Estimated by a model fitted to DFT

the orthorhombic perovskite SRO (100)/cubic Laves phase ZrW₂ (110) interface was studied in surrogate r2SCAN+rVV10, where its W_sep equals 4.1 J/m2.
Within surrogate r2SCAN+rVV10, the orthorhombic YGe₃ (010)/hexagonal ruthenium (101̄0) interface is found to have a W_sep of 4.71 J/m2.
the hexagonal niobium nitride (101̄1)/orthorhombic scandium monosilicide (001) interface was studied in surrogate r2SCAN+rVV10, where its W_sep equals 2.52 J/m2.
Within surrogate r2SCAN+rVV10, the tetragonal Hf₃Te₂ (001)/perovskite Ti₃AlN (110) interface is found to have a W_sep of 1.81 J/m2.
P213 RhSi(110) on I41/amd YSi2(001) was studied in surrogate r2SCAN+rVV10, where its W_sep equals 2.34 J/m2.
Within surrogate r2SCAN+rVV10, the tetragonal Zr₃Te (110)/cubic lithium bromide (100) interface (remark: this method failed a lab check: work of separation) is found to have a W_sep of 0.76 J/m2.
the B2 HoRh (100)/cubic Ta₃Al₂C (110) interface was studied in surrogate r2SCAN+rVV10, where its W_sep equals 4.69 J/m2.
the tetragonal gold(I) iodide (001)/cubic zirconia (111) interface was studied in surrogate r2SCAN+rVV10, where its W_sep equals 0.29 J/m2.
Within surrogate r2SCAN+rVV10, the fcc lead (100)/fcc copper (110) interface is found to have a W_sep of 2.03 J/m2.
the trigonal silicon ditelluride (0001)/rhombohedral zinc hexafluorostannate (011̄2) interface was studied in surrogate r2SCAN+rVV10 (remark: this method failed a lab check: work of separation), where its W_sep equals 0.19 J/m2.
Fddd RuGa2(010) on R3m KNO3(11-20) was studied in surrogate r2SCAN+rVV10, where its W_sep equals 0.53 J/m2.
Within surrogate r2SCAN+rVV10, R-3m NaTmS2(10-14) on Pnma SrZnO2(001) is found to have a W_sep of 1.05 J/m2.
Pm-3m PrMg(110) on P-62m TaN(11-20) was studied in surrogate r2SCAN+rVV10, where its W_sep equals 2.91 J/m2.
the tetragonal Zr₃Ge (100)/cubic zinc sulfide (110) interface was studied in surrogate r2SCAN+rVV10 (remark: this method failed a lab check: work of separation), where its W_sep equals 2.25 J/m2.
the rhombohedral nickel carbide (011̄2)/cubic LaPd₃ (111) interface was studied in surrogate r2SCAN+rVV10, where its W_sep equals 3.32 J/m2.
the orthorhombic Pt₃Ge₂ (001)/monoclinic aluminum niobate (001) interface was studied in surrogate r2SCAN+rVV10 (remark: this method failed a lab check: work of separation), where its W_sep equals 0.43 J/m2.